Output of a DFT surrogate for known or invented materials (not calculations)

ML-r²SCAN+rVV10 with HSE06 band edges gives Im-3m Cs(110) on C2/m SrBi2O4(100) (remark: this method failed a lab check) a φBp of 3.50 eV.
ML-r²SCAN+rVV10 with HSE06 band edges predicts that Fddd TiSi2(111) on P63mc AlN(11-20) (remark: this method failed a lab check) has a φBp of 3.31 eV.
ML-r²SCAN+rVV10 with HSE06 band edges predicts that monoclinic CaGa4O7(100) covered by monoclinic molybdenum dioxide (010) (remark: this method failed a lab check) has a φBp of 2.74 eV.
ML-r²SCAN+rVV10 with HSE06 band edges gives Pm-3m LaCd(110) on C2/m Ca3V2O8(100) (remark: this method failed a lab check) a φBp of 4.54 eV.
ML-r²SCAN+rVV10 with HSE06 band edges predicts that monoclinic indium germanate (010) covered by fcc cobalt(111), fit 2 (remark: this method failed a lab check) has a φBp of 3.50 eV.
ML-r²SCAN+rVV10 with HSE06 band edges gives rosiaite-type lead metaantimonate (10-12) covered by body-centered tetragonal indium(110) (remark: this method failed a lab check) a φBp of 2.48 eV.
ML-r²SCAN+rVV10 with HSE06 band edges gives orthorhombic strontium zinc oxide (101) covered by monoclinic Nb2Se3(10-1) (remark: this method failed a lab check) a φBp of 1.50 eV.
ML-r²SCAN+rVV10 with HSE06 band edges predicts that orthorhombic LiC(101) covered by cubic Co2MnSi(110) (remark: this method failed a lab check) has a φBp of 3.68 eV.